Estimates, from a fitted model

# ML-estimated band gap [eV]; ML-estimated heat of formation [eV per atom]; ML-estimated room-temperature thermal conductivity [W/(m K)]; ML-estimated bulk modulus [GPa]; ML-estimated characteristic Debye temperature [K]
BiOI₀.₉Mn₀.₁ = 1.6 -1.0 1.02 36.0 150
Pr₂Hg₀.₁Mn₁.₉Se₂O₃ = 1.4 -2.4 2.05 81 270
BO₁₂Sc₂V₃ = 3.2 -2.9 4.52 112 470
InHg₃SbS₃ = 1.5 -0.29 0.53 32.1 150
CsSnSb = 0.57 -0.42 0.98 21.3 150
RbScCdTe₃ = 1.5 -1.1 0.82 22.1 160
CaDy0.4Pr1.6S4 = 2.5 -2.4 1.22 70 290
Sr0.6Mg0.4ZrO3 = 5.4 -3.6 3.36 159 570
Cs6PS5I = 3.1 -1.3 0.434 15.0 120
LiPr₄AsO₉ = 4.4 -3.2 1.52 117 390
Mg₀.₀₈Zn₀.₉₂O = 3.4 -1.9 15.3 138 430
Bi₁.₆Ga₀.₄IrO₆ = 0.60 -1.1 2.40 106 300
MgSe₃ = 1.6 -0.70 1.57 33.1 230
Bi₁.₉Sb₀.₁Te₃ = 0.17 -0.16 1.31 35.1 160
MoSe₁.₂O₀.₈ = 1.5 -1.2 19.9 57 280
Tl7(SnS3)5 = 1.8 -0.46 0.81 21.9 160